monoclinic GeNb2Mo2S8 in P21 by ML-r2SCAN meta-GGA → hole effective mass mh* 1.4 m_e
orthorhombic CaAl2Se4 in Cccm by ML-r2SCAN meta-GGA → hole effective mass mh* 0.8 m_e
monoclinic Ga2VO4 in P2/m by ML-r²SCAN+U → hole effective mass mh* 7 m_e
CaSr2Nb2O8 in R-3m by an ML model of a calculation of effective masses (r²SCAN on HSE06's structure, without spin-orbit coupling) → mean hole effective mass mh* 2.8 m_e